A fitted model's guesses for known or invented materials (not simulated directly):

Within ML-r²SCAN, Mg8VZnPd30 [Immm] is found to have a plasma frequency of 3.43 eV.
Within ML-r²SCAN, HfPd2Cd [Fm-3m] is found to have a plasma frequency of 5.65 eV.
orthorhombic SrCa5 [Cmmm] was studied in ML-r²SCAN, where its plasma frequency equals 3.70 eV.
Mg6Au5As [Immm] was studied in ML-r²SCAN, where its plasma frequency equals 5.95 eV.
tetragonal YNiRhSn [I-4m2] was studied in ML-r²SCAN, where its plasma frequency equals 2.40 eV.
Within ML-r²SCAN, orthorhombic SnV2F11 [Ibam] is found to have a plasma frequency of 0.60 eV.
Within ML-r²SCAN, from the Fermi surface, rhombohedral TbHfN2 [R-3m] is found to have a mean plasma frequency of 6.48 eV.
Within ML-r²SCAN, orthorhombic La3Al5 [Pnma] is found to have a plasma frequency of 1.81 eV.
Within ML-r²SCAN, TiRu2 [P-3m1] is found to have a plasma frequency of 4.92 eV.
Y3HfCo4Ni12B4 [Cm] was studied in ML-r²SCAN, where its plasma frequency equals 2.12 eV.
orthorhombic NiRu2 [Cmcm] was studied in ML-r²SCAN, where its plasma frequency equals 4.68 eV.
Y3RhZn2 [P4/mmm] was studied in ML-r²SCAN, where its plasma frequency equals 4.23 eV.
tetragonal TiCuAg [P4/nmm] was studied in ML-r²SCAN, where its plasma frequency equals 3.77 eV.
orthorhombic Y3Mg2SiAu2In [Amm2] was studied in ML-r²SCAN, where its plasma frequency equals 3.08 eV.
Within ML-r²SCAN, YAu14Bi [P4/mmm] is found to have a plasma frequency of 4.80 eV.
tetragonal Sr2Pt4AlGe3 [P-4m2] was studied in ML-r²SCAN, where its plasma frequency equals 4.64 eV.
Within ML-r²SCAN, tetragonal AlIn3Ga21Co7 [P4/mbm] is found to have a plasma frequency of 2.76 eV.
orthorhombic ordered Sr0.5Ca0.5Si [Amm2] was studied in ML-r²SCAN, from the Fermi surface, where its mean plasma frequency equals 2.48 eV.
hexagonal Zr6PdRu2 [P-62m] was studied in ML-r²SCAN, where its plasma frequency equals 3.11 eV.
tetragonal Pt12ZnIn3 [P4/mmm] was studied in ML-r²SCAN, where its plasma frequency equals 4.43 eV.
monoclinic Re2Ag8Br17Cl12 [Cc] was studied in ML-r²SCAN+rVV10, where its plasma frequency equals 0.53 eV.
Within ML-r²SCAN, tetragonal InPdPt4As [P4/mmm] is found to have a plasma frequency of 3.44 eV.
Ag3Sn6As [P2/m] was studied in ML-r²SCAN, where its plasma frequency equals 4.96 eV.
Within ML-r²SCAN, monoclinic ordered La2Al0.75Ga0.25Pd6 [P2/m] is found to have a plasma frequency of 2.60 eV.
Within ML-r²SCAN+rVV10, tetragonal AcRuGe [P4/nmm] is found to have a plasma frequency of 3.17 eV.
tetragonal CrFeCo14 [P4/mmm] was studied in ML-r²SCAN, where its plasma frequency equals 4.72 eV.
cubic Y12Ni6In [Im-3] was studied in ML-r²SCAN, where its plasma frequency equals 1.64 eV.
orthorhombic ThSn2N [Cmcm] was studied in ML-r²SCAN+rVV10, where its plasma frequency equals 4.78 eV.
Within ML-r²SCAN+rVV10, rhombohedral Ag6RuCl12 [R-3] is found to have a plasma frequency of 0.97 eV.
tetragonal Ca2MnAl4Ge2 [I4/mmm] was studied in ML-r²SCAN, where its plasma energy in r2SCAN equals 2.51 eV.
Within ML-r²SCAN, TaMo2W2 [Cmcm] is found to have a plasma frequency of 6.63 eV.
monoclinic Co6O3Al [P21/m] was studied in ML-r²SCAN, where its plasma frequency equals 1.91 eV.